| Compound | Symmetry | Method | Birefringence at 589 nm |
|---|---|---|---|
| LuAgTeS | P21/m | ML-r2SCAN+rVV10 shifted to the HSE06 gap | 0.26 |